Surrogate-model predictions

formula  space group  system  method  result
zinc-blende ZnS  -  Ga_Zn-V_Zn associate  estimated DFT-HSE06  binding energy (positive if they attract) (Ga_Zn(+1) + v_Zn(-2) → Ga_Zn–v_Zn(-1)) 1.01 eV
h-BN  P63/mmc  Nb on B's site next to interstitial B  surrogate DFT-HSE06  binding energy (positive if they attract) (Nb_B(0) + B_i(+1) → Nb_B–B_i(+1)) 1.63 eV
anatase TiO2  I41/amd  Al on Ti's site next to Cl on O's site  ML-DFT-HSE06  binding energy (positive if they attract) (Al_Ti(-1) + Cl_O(+3) → Al_Ti–Cl_O(+2)) 1.02 eV
bixbyite indium oxide  Ia-3  Hf_In-Fe_i associate  ML-DFT-HSE06  binding energy (positive if they attract) (Hf_In(+1) + Fe_i(+1) → Hf_In–Fe_i(+2)) -0.42 eV
hafnon (hafnium silicate)  -  B_Hf-S_O associate  estimated DFT-HSE06  binding energy (positive if they attract) (Fermi level at the valence band's top) 3.26 eV
AlN (aluminum nitride)  -  Ta_Al-N_i associate  estimated DFT-HSE06  binding energy (positive if they attract) (Fermi level at the valence band's top) -1.96 eV
wurtzite GaN  P63mc  Hf on Ga's site next to S on N's site  ML-predicted DFT-HSE06  binding energy (positive if they attract) (Hf_Ga(+1) + S_N(+1) → Hf_Ga–S_N(+2)) -0.75 eV
baddeleyite-type hafnium oxide  -  H_i-Na_i associate  ML-estimated DFT-HSE06  binding energy (positive if they attract) (H_i(+1) + Na_i(+1) → H_i–Na_i(+2)) -0.09 eV
Ge (germanium)  -  C_Ge-Te_Ge associate  ML-predicted DFT-HSE06  binding energy (positive if they attract) (C_Ge(0) + Te_Ge(+2) → C_Ge–Te_Ge(+2)) -0.21 eV
Si2N2O  Cmc21  Al on Si's site next to Zr on Si's site  estimated DFT-HSE06  binding energy (positive if they attract) (between neutral defects) 0.24 eV
baddeleyite (zirconia)  -  Ca_Zr-Cr_i associate  estimated DFT-HSE06  binding energy (positive if they attract) (Ca_Zr(-2) + Cr_i(+1) → Ca_Zr–Cr_i(-1)) 0.81 eV
GaP (gallium phosphide)  -  V_Ga-C_i associate  ML-estimated DFT-HSE06  binding energy (positive if they attract) (Fermi level at mid-gap) 2.85 eV
InP (indium phosphide)  -  N_P-Ni_i associate  ML-estimated DFT-HSE06  binding energy (positive if they attract) (N_P(0) + Ni_i(+2) → N_P–Ni_i(+2)) 0.08 eV
GaAs (gallium arsenide)  -  I_As-Nb_Ga associate  ML-estimated DFT-HSE06  binding energy (positive if they attract) (Fermi level at mid-gap) 0.43 eV
Si (silicon)  -  P_Si-Cu_i associate  ML-predicted DFT-HSE06  binding energy (positive if they attract) (Fermi level at the conduction band's bottom) 0.45 eV
2H-tungsten diselenide  -  Mn_W-Mo_W associate  estimated DFT-HSE06  binding energy (positive if they attract) (Mn_W(0) + Mo_W(0) → Mn_W–Mo_W(0)) -0.11 eV